These calculated values have been blurred a little, so none is exact.

Question: For Mn_Al or Mn_Ga at the AlAs/GaAs(001) interface (1.56×10¹⁴ atoms/cm²), what is the interfacial segregation energy relative to bulk AlAs in approximate DFT-r2SCAN? Answer: -0.08 eV.
The predicted segregation energy relative to bulk germanium for F_i at the GaAs/Ge(001) heterointerface (1.55×10¹⁴ atoms/cm²), using approximate DFT-r2SCAN, is -0.5 eV.
Within approximate DFT-r2SCAN, the interfacial segregation energy relative to bulk GaN for the Bi-on-N substitutional defect at the interface of In0.25Ga0.75N on (0001)-oriented GaN (0.95×10¹⁴ atoms/cm²) comes to about -1.0 eV.
As for Mg_Al or Mg_Ga at the AlAs/GaAs(001) interface (1.56×10¹⁴ atoms/cm²), the interfacial segregation energy relative to bulk AlAs with approximate DFT-r2SCAN comes out at about -0.05 eV.
[approximate DFT-r2SCAN] The interfacial segregation energy relative to bulk GaAs for the Se-on-As substitutional defect at the interface of Al0.25Ga0.75As on (001)-oriented GaAs (1.56×10¹⁴ atoms/cm²) is -0.05 eV.
Entry for GaP on Si(001) with As incorporated on Si sites at the interface (1.69×10¹⁴ atoms/cm²): approximate DFT-HSE06 segregation energy relative to bulk silicon = -0.2 eV.
Note on the N-on-As substitutional defect at the interface of In0.5Al0.5As on (001)-oriented In0.5Ga0.5As (0.72×10¹⁴ atoms/cm²): interfacial segregation energy relative to bulk In0.5Al0.5As with approximate DFT-r2SCAN is about 0.01 eV.
The segregation energy relative to bulk germanium that approximate DFT-HSE06 assigns to F_i at the Si0.5Ge0.5/Ge(001) heterointerface (1.55×10¹⁴ atoms/cm²) (remark: the alloy is an ordered stand-in) is -0.30 eV.
For reference, the approximate DFT-HSE06 interfacial segregation energy relative to bulk GaAs for Li as an interstitial at the interface of GaAs on Ge(001) (1.55×10¹⁴ per cm²) is about -0.3 eV.
Approximate DFT-HSE06 | substitutional Mg on Ge or Si sites at the Si0.5Ge0.5/Ge(001) interface (1.55×10¹⁴ atoms/cm²) (remark: the alloy is an ordered stand-in) | segregation energy relative to bulk germanium | 0.02 eV
According to approximate DFT-r2SCAN, the segregation energy relative to bulk germanium for the Ge/Si(110) heterojunction with Zn on an interfacial Ge or Si site (1.59×10¹⁴ atoms/cm²) equals 0.1 eV.
Checked the approximate DFT-r2SCAN interfacial segregation energy relative to bulk Al0.5Ga0.5As for the Bi-on-As substitutional defect at the interface of Al0.5Ga0.5As on (001)-oriented GaAs (0.78×10¹⁴ atoms/cm²) and got about -0.22 eV.
